Estimated by a model fitted to DFT

We ran ML-r2SCAN+rVV10 on WN (0001) grown on ZnAl2O4 (111) (remark: this method failed a lab check: work of separation) and found that its work of separation W_sep is 3.5 J m⁻².

We ran ML-r2SCAN+rVV10 on TmMg (100) grown on HfSe2 (0001) (remark: this method failed a lab check: work of separation) and found that its work of separation W_sep is 1.84 J m⁻².

When Cu2MgSiSe4 (010) grown on CaF2 (111) is calculated with ML-r2SCAN+rVV10, the work of separation W_sep is 0.33 J m⁻².

We ran ML-r2SCAN+rVV10 on Cu (100) grown on Fe (110) and found that its work of separation W_sep is 3.57 J m⁻².